Surrogate-model predictions

estimated HSE06 predicts that a Te atom occupying an O lattice site paired with vanadium at an interstitial site in hexagonal La2O3 (space group P-3m1) (remark: shallow levels aren't counted) has a (+7/+5) thermodynamic transition level below the conduction band edge of 4.62 eV.
estimated HSE06 gives the Li_Ca-P_Ca complex in fluorite CaF2 a neutral complex dissociation energy of 5.91 eV.
surrogate HSE06 predicts that N on O's site next to interstitial K in zircon-type HfSiO4 has a complex binding energy with E_F at the conduction band's bottom of -0.25 eV.
ML-predicted HSE06 gives Ga on Si's site next to Mg on Si's site in diamond cubic Si a binding energy with pair and constituents neutral of 1.35 eV.
estimated r2SCAN gives In_Zn–V_Zn pair in the -1 charge state in zinc-blende ZnSe a migration barrier of 1.58 eV.
surrogate HSE06 gives the 1NN complex of the Sr_Zr substitutional defect with an empty Zr lattice site in monoclinic ZrO2 a binding energy (Fermi level at the conduction band's bottom) of -0.84 eV.
surrogate HSE06 predicts that He on interstitial sites [+2] in wurtzite ZnO has a hopping barrier for long-range diffusion of 1.24 eV.
ML-estimated HSE06 gives a complex of a vacancy on the La site and a Fe atom at an interstitial site in rhombohedral LaAlO3 a binding energy (positive if they attract) (v_La(-3) + Fe_i(+2) → v_La–Fe_i(-1)) of 2.87 eV.
ML-predicted HSE06 predicts that the B_Be-Na_Be complex in wurtzite BeO has a charge-neutral pair binding energy of 8 eV.
ML-predicted HSE06 gives boron in place of one gallium atom next to fluorine substituting for phosphorus in zinc-blende GaP (remark: shallow levels aren't counted) a location of ε(0/-2) above the valence band edge of 2 eV.
ML-HSE06 predicts that Zn occupying one Sn site directly beside one Se atom in place of a host O atom in rutile SnO2 (remark: shallow levels aren't counted) has a ε(-1/-2) − E_V of 2.17 eV.
ML-HSE06 predicts that the Si_C-C_i pair in diamond (C) has a Fermi-level-dependent binding energy at the conduction band's bottom of 2.79 eV.
estimated HSE06 gives the 1NN complex of the Li-on-B substitution with the F_i defect in hexagonal BN a binding energy in the neutral charge state of 3.13 eV.
ML-HSE06 predicts that Nb at a Hf site next to an extra, interstitial C atom in polar orthorhombic HfO2 (space group Pca21) (remark: shallow levels aren't counted) has a CBM-referenced depth of ε(-4/-5) of 0.2 eV.
estimated HSE06 gives the B_Al-N_O pair in theta-Al2O3 (remark: shallow levels aren't counted) a +1/0 ionization level above the VBM of 1.78 eV.
surrogate HSE06 predicts that a complex of substitutional barium on the germanium sublattice and a sodium atom at an interstitial site in quartz-type GeO2 has a charge-conserving binding energy for Ba_Ge(-2) + Na_i(+1) → Ba_Ge–Na_i(-1) of 2.11 eV.